crystal, space group, case, theory, electron work function [eV]
Cu2AuZn, P4/mmm, (100) surface, ML-r2SCAN, 4.43